| crystal | space group | functional | shear elastic modulus [GPa] |
|---|---|---|---|
| Li2CaSnSe4 | C2/m | ML-r2SCAN | 23.1 |
| V6RhCu | Pm-3 | ML-r2SCAN | 97 |
| Ba16Hf15TeO48 | P1 | ML-r2SCAN | 89 |
| Ti5AlPb2 | I4/mcm | ML-r2SCAN | 58 |
| Cr2FeB3Mo4Pd9 | R-3m | ML-r2SCAN | 84 |
| MgCd3S4 | P-43m | ML-r²SCAN+rVV10 | 17.0 |
| MgPdZn11 | C2/m | ML-r2SCAN | 36.4 |
| Ga3NbAl2C2 | P3m1 | ML-r2SCAN | 67 |
| Ba2YCu3O6 | P4/mmm | ML-r²SCAN+U | 48.2 |
| Y6ZnO8 | Pmma | ML-r2SCAN | 62 |
| SrMnFeS3 | P21/m | ML-r²SCAN+rVV10 | 24.6 |
| Tb2Al3Si2 | C2/m | ML-r2SCAN | 71 |
| MgSnMoO6 | P42nm | ML-r2SCAN | 91 |
| SrCuSi2O6 | C2/c | ML-r²SCAN+U | 52 |
| BaNiZn2 | Cmcm | ML-r2SCAN | 20.1 |
| CaCu3Mn3OsO12 | R-3 | ML-r²SCAN+U | 105 |